A fitted model's guesses for possibly hypothetical materials (not simulated directly):

When ScIrGe₂ [Cmcm, no. 63] is calculated with ML-r2SCAN meta-GGA, the Debye temperature is 288 K.
When NaCdAlF₆ [P6₃22, no. 182] is calculated with ML-r2SCAN meta-GGA, the highest polar longitudinal frequency is 678 cm-1.
When Sc₂Pd₃B₅ [C2, no. 5] is calculated with ML-r2SCAN meta-GGA, the absorption of a small sphere in water (700 to 1350 nm) is 5.23 μm²/μm³.
When C at the P position in ordered InAs₀.₂₅P₀.₇₅ [Amm2, no. 38] is calculated with ML-HSE06 hybrid DFT (remark: further charges may be stable), the transition level below conduction band (0/-1) is 1.07 eV.
We ran ML-r2SCAN meta-GGA on Li₃SrIrN₃ [R3̄, no. 148] and found that its electron mass (in the ab plane) is 2.81 m_e.
We ran ML-HSE06 hybrid DFT on CaSc₂ZrO₆ [R3, no. 146] and found that its refractive index is 1.97.
When Zn4MnPd3 [P4/mmm] is calculated with ML-r2SCAN meta-GGA, the magnon bandwidth is 119 meV.
We ran ML-r2SCAN meta-GGA on amorphous Ni60Fe27Al13 (remark: a learned potential made the glass) and found that its mean coordination is 12.4.
We ran ML-r²SCAN and HSE06 on CuGa2O4 [I41/amd] and found that its ionic permittivity is 14.6.
We ran ML-HSE06 hybrid DFT on a (011)-oriented BaCrO₄ surface [P2₁/c, no. 14] (from the bulk band edges) and found that its electron affinity is 3.74 eV.
When Eu4AsPBr4 [Amm2] is calculated with ML-r²SCAN+rVV10, the daylight through a 10 nm film is 77.7 %.
When Ba₂Sr₃Mg₇F₂₄ [R3, no. 146] is calculated with ML-r2SCAN meta-GGA, the largest clamped film e31f is 0.53 C/m².